According to ML-RPBE, the (101̄1) facet of TaVC₂ (R3̄m, no. 166) has a DFT-RPBE adsorption energy E_ads of H of -0.5 eV.